ML estimates

formula & symmetry & theory & energy at which direct absorption first reaches 1 per micrometre [eV] \\
\hline
monoclinic Zr$_2$TiCu$_3$Bi$_3$ & C2/c & ML-r2SCAN shifted to the HSE06 gap & 0.65 \\
triclinic Cu$_4$Ga$_3$AlSe$_8$ & P1 & ML-r2SCAN shifted to the HSE06 gap & 1.59 \\
orthorhombic Mn$_3$GeO$_4$F$_2$ & Pnma & ML-r2SCAN+U shifted to the HSE06 gap & 4.26 \\
Rb3GaO3 & C2/m & ML-r2SCAN shifted to the HSE06 gap & 4.39 \\
rhombohedral NaPbMnBr$_5$ & R3m & ML-r2SCAN+U+rVV10 shifted to the HSE06 gap & 4.29 \\
monoclinic C$_{12}$H$_{32}$Br$_2$O$_9$ & C2 & ML-r2SCAN+rVV10 shifted to the HSE06 gap & 6.36 \\
triclinic C$_6$H$_8$IN$_3$O$_2$ & P-1 & ML-r2SCAN+rVV10 shifted to the HSE06 gap & 3.45 \\
orthorhombic SrLa$_4$Ti$_4$O$_{15}$ & Cmc2$_1$ & ML-r2SCAN shifted to the HSE06 gap & 4.37 \\
monoclinic CaGa$_2$F$_8$ & C2/m & ML-r2SCAN shifted to the HSE06 gap & 8.08 \\
triclinic S$_7$H$_5$NiN$_5$O$_3$ & P-1 & ML-r2SCAN+rVV10 shifted to the HSE06 gap & 2.57 \\
orthorhombic Cs$_2$KBaCl$_5$ & Cmcm & ML-r2SCAN+rVV10 shifted to the HSE06 gap & 6.31 \\
monoclinic Sb$_7$O$_5$F$_{11}$ & C2 & ML-r2SCAN shifted to the HSE06 gap & 5.14 \\
trigonal LiTlRuI$_6$ & P312 & ML-r2SCAN+rVV10 shifted to the HSE06 gap & 1.23 \\
triclinic Gd$_3$LuAl$_6$Rh$_2$O$_{18}$ & P-1 & ML-r2SCAN shifted to the HSE06 gap & 4.07 \\
CsFeSiGeO6 & P-1 & ML-r2SCAN+U shifted to the HSE06 gap & 4.53 \\
cubic Li$_4$BiF$_7$ & F-43m & ML-r2SCAN shifted to the HSE06 gap & 6.85 \\